Surrogate-model predictions for possibly hypothetical materials (not calculations)

| compound | space group | case | functional | result |
|---|---|---|---|---|
| As4H10NiO16 | Amm2, orthorhombic | - | ML-r2SCAN+U+rVV10 shifted to the HSE06 gap | lowest photon energy with direct absorption coefficient α_dir ≥ 10 μm⁻¹ 6.53 eV |
| Ba2FNO3PRb | P2_1/c, monoclinic | evaluated at temperature T = 300 K | ML-r2SCAN+rVV10 | phonon frequency below which 50% of the heat is carried 38.7 1/cm |
| Zn4P2O9 | P21 | - | ML-DFT (r2SCAN) | largest longitudinal piezoelectric charge coefficient 4.9 pC/N |
| Mo6ZnS2 | P-62m | - | ML-DFT (r2SCAN) | minimum principal-axis bare plasma energy ħω_p,min 2.85 eV |
| RbF (100) [Fm-3m] with a LaRh (001) [Cmcm] overlayer | - | - | ML-r2SCAN+rVV10 | dipole-induced potential shift at the interface 2.67 eV |
| Ba4Ru3 | I-43m, cubic | - | ML-DFT (r2SCAN) | optical reflectivity R at 633 nm 47.5 % |
| BaHCl (001) [P4/nmm] with a LiBr (100) [Fm-3m] overlayer | - | - | ML-r2SCAN+rVV10 | dipole-induced potential shift at the interface -0.04 eV |
| Au5CrGa2Pd4 | P31m, trigonal | - | ML-DFT (r2SCAN) | cohesive energy 3.80 eV per atom |